Values estimated by a neural network for materials that may not exist (not first-principles results):

When HfHg2O4 (space group Fddd, #70) is calculated with ML-r2SCAN with spin–orbit coupling, the r2SCAN+SOC band gap is 1.75 eV. We ran ML-r2SCAN with spin–orbit coupling on BaCoO4Y (space group Aem2, #39) and found that its r2SCAN+SOC band gap is 0.75 eV. When O6PtSrW (space group P-31c, #163) is calculated with ML-r2SCAN with spin–orbit coupling, the r2SCAN+SOC band gap is 2.03 eV. When Rb12Mg9InSi3P15 (space group Cmc21) is calculated with ML-r2SCAN with spin–orbit coupling, the r2SCAN+SOC band gap is 1.71 eV. We ran ML-r2SCAN with spin–orbit coupling on C10H8B2N4F4 (space group C2/m, #12) and found that its r2SCAN+SOC band gap is 1.57 eV. We ran ML-r2SCAN with spin–orbit coupling on C17H13ClO2Yb (space group P-1, #2) and found that its r2SCAN+SOC band gap is 0.60 eV. We ran ML-r2SCAN with spin–orbit coupling on Sr2(SnN2)ICl (space group Cm) and found that its r2SCAN+SOC band gap is 2.16 eV. We ran ML-r2SCAN with spin–orbit coupling on HfO6Ti2 (space group P-31m, #162) and found that its r2SCAN+SOC band gap is 3.04 eV. When O11S4Sb2 (space group C2/c, #15) is calculated with ML-r2SCAN with spin–orbit coupling, the r2SCAN+SOC band gap is 3.85 eV. When K2Rb2Sb2Zn (space group R-3m, #166) is calculated with ML-r2SCAN with spin–orbit coupling, the r2SCAN+SOC band gap is 1.15 eV. When Ba2F14GaK4La (space group C2, #5) is calculated with ML-r2SCAN with spin–orbit coupling, the r2SCAN+SOC band gap is 6.83 eV. When Ca2Hf7O16 (space group R-3, #148) is calculated with ML-r2SCAN with spin–orbit coupling, the r2SCAN+SOC band gap is 4.85 eV.